Surrogate-model predictions

N at a site normally held by O as a nearest neighbour of the Sc_Hf substitutional defect in ferroelectric orthorhombic HfO2 was studied in ML-predicted HSE06, where its fixed-charge binding energy for N_O(+4) + Sc_Hf(-1) → N_O–Sc_Hf(+3) equals 1.38 eV. Within surrogate HSE06, the nearest-neighbour pair of the Mg-on-Ge substitution and the Li interstitial in germanium is found to have a binding energy (positive if they attract) (Mg_Ge(-2) + Li_i(+1) → Mg_Ge–Li_i(-1)) of 0.71 eV. Within ML-predicted HSE06, the Ba_Al-Ca_Al pair in alpha-Al2O3 (space group R-3c) is found to have a complex binding energy with E_F at the conduction band's bottom of -0.13 eV. A nearest-neighbor pair of a K_i interstitial and a Cd atom occupying a Ga site in wurtzite GaN was studied in ML-HSE06 (remark: shallow levels aren't counted), where its CBM-referenced depth of ε(+1/0) equals 3.15 eV. Within ML-estimated HSE06, a C atom occupying an O site paired with P on the O site in cubic Y2O3 (space group Ia-3) (remark: shallow levels aren't counted) is found to have an energy of the 0/-1 transition above the valence band top of 3.84 eV. Within ML-predicted r2SCAN, Nb_C with a neighbouring V_C in rock-salt TaC is found to have an activation energy for migration of 6.01 eV. Within estimated HSE06, substitutional strontium on the molybdenum sublattice next to an extra, interstitial hydrogen atom in bulk 2H-MoS2 (remark: shallow levels aren't counted) is found to have a 0/-1 level below the conduction band minimum of 1.14 eV. Within ML-estimated HSE06, a complex of Zn substituting for Si and the C-on-N substitution at nearest-neighbour separation in β-Si3N4 (remark: shallow levels aren't counted) is found to have an energy of the 0/-1 transition below the conduction band bottom of 4.52 eV. The P_Hf-Si_Hf complex in HfZrO4 (space group Pc) (an ordered alloy) was studied in estimated HSE06, where its complex binding energy for total charge -1 equals 0.83 eV. Migration of interstitial nitrogen in LaAlO3 (space group R-3c) (rhombohedral, charge +5) was studied in surrogate r2SCAN, where its long-range migration barrier equals 1.94 eV. The nearest-neighbour configuration of the P_Si substitutional defect and Hf at a site normally held by Si in 4H-SiC was studied in surrogate HSE06, where its binding energy, neutral complex from neutral partners equals 0.05 eV. The K_Ga-Cl_i pair in cubic GaAs was studied in surrogate HSE06, where its defect-pair binding energy for K_Ga(-1) + Cl_i(+1) → K_Ga–Cl_i(0) equals 0.95 eV. Within ML-HSE06, substitutional Ca on the In sublattice paired with W at an In site in zinc-blende InP (space group F-43m) (remark: shallow levels aren't counted) is found to have an energy of the +1/0 transition above the valence band top of 0.97 eV. Mobile interstitial Zr [+4] in silicon was studied in estimated r2SCAN, where its migration barrier equals 1.65 eV. A S_O substitution paired with Sb on the Sn site in rutile SnO2 was studied in ML-predicted HSE06, where its binding energy (positive if they attract) (S_O(+2) + Sb_Sn(+1) → S_O–Sb_Sn(+3)) equals -0.79 eV. Within estimated HSE06, a complex of substitutional Ca on the Ga site and Cd occupying one Ga site at nearest-neighbour separation in InGaZnO4 (space group P2/m) (an ordered alloy) is found to have a binding energy associated with Ca_Ga(0) + Cd_Ga(0) → Ca_Ga–Cd_Ga(0) of 0.25 eV.